Surrogate-model predictions

film of TiSe(10-10) on MgO(100)
functional: ML-r2SCAN+rVV10
remark: this method failed a lab check: work of separation
work of separation: 0.31 J/m²

film of TaSi2(10-10) on Sn(100)
functional: ML-r2SCAN+rVV10
work of separation: 2.06 J/m²

film of Rb2S3(010) on Sr3BiN(110)
functional: ML-r2SCAN+rVV10
work of separation: 1.07 J/m²

P63/mmc Zr(0001) on P4/mbm Ta3B2(110)
functional: ML-r2SCAN+rVV10
work of separation: 5.28 J/m²

film of Cd2GeAs4(001) on CaO(100)
functional: ML-r2SCAN+rVV10
work of separation: 0.41 J/m²

film of Ta2Te3(20-1) on Mo(110)
functional: ML-r2SCAN+rVV10
work of separation: 1.65 J/m²

film of Mo5Si3(100) on BaHCl(001)
functional: ML-r2SCAN+rVV10
remark: this method failed a lab check: work of separation
work of separation: 0.77 J/m²

Im-3m W(110) on P4/nmm BiOBr(001)
functional: ML-r2SCAN+rVV10
remark: this method failed a lab check: work of separation
work of separation: 0.45 J/m²

film of La2Pd2O5(110) on CdAs2(110)
functional: ML-r2SCAN+rVV10
work of separation: 1.06 J/m²

film of TiO(001) on cubic CuI(110)
functional: ML-r2SCAN+rVV10
remark: this method failed a lab check: work of separation
work of separation: 1.11 J/m²

film of Hf3Si2(100) on ZrSiSe(001)
functional: ML-r2SCAN+rVV10
work of separation: 1.78 J/m²

film of CaCN2(11-20) on RbF(100)
functional: ML-r2SCAN+rVV10
work of separation: 0.56 J/m²

film of Ti(10-10) on WC(10-10)
functional: ML-r2SCAN+rVV10
work of separation: 5.99 J/m²

Nb(110) on Pd2Si(11−21) (Fe2P structure)
functional: ML-r2SCAN+rVV10
remark: this method has passed no lab check, and failed one on pairs that react
work of separation: 3.75 J/m²

film of PdCu3(111) on MgTiO3(0001)
functional: ML-r2SCAN+rVV10
remark: this method failed a lab check: work of separation
work of separation: 0.87 J/m²

film of Ba2ZnN2(110) on HfSiO4(100)
functional: ML-r2SCAN+rVV10
work of separation: 0.74 J/m²

film of PtSn(10-10) on ScS(100)
functional: ML-r2SCAN+rVV10
work of separation: 1.12 J/m²

Cd(0001) bonded to YB2(10−11)
functional: ML-r2SCAN+rVV10
remark: this method has passed no lab check, and failed one on pairs that react
work of separation: 1.67 J/m²

film of SrNb4O6(001) on LiPd(0001)
functional: ML-r2SCAN+rVV10
work of separation: 1.76 J/m²

Sr(111) bonded to MoC(10−10)
functional: ML-r2SCAN+rVV10
remark: this method has passed no lab check, and failed one on pairs that react
work of separation: 2.47 J/m²

Pm-3n V3Si(110) on Fm-3m CoSi2(110)
functional: ML-r2SCAN+rVV10
work of separation: 4.48 J/m²

Ni(001) on AlF3(11−20) (rhombohedral trifluoride structure)
functional: ML-r2SCAN+rVV10
remark: this method failed a lab check: a work of adhesion's change between two substrates
work of separation: 0.4 J/m²

Pm-3m ZrRu(111) on P-421m BaS3(100)
functional: ML-r2SCAN+rVV10
remark: this method failed a lab check: work of separation
work of separation: 3.15 J/m²

film of HfRu(111) on Al5C3N(0001)
functional: ML-r2SCAN+rVV10
remark: this method failed a lab check: work of separation
work of separation: 2.45 J/m²